{"formula": "tetragonal GaMn2Pd9", "sg": "P4/mmm", "xc": "ML-r2SCAN", "free-carrier plasma frequency [eV]": 4.30}
{"formula": "NbN on a ZnTe(001) substrate", "xc": "ML-r2SCAN", "energy per unit interface area [J/m^2]": 0.31}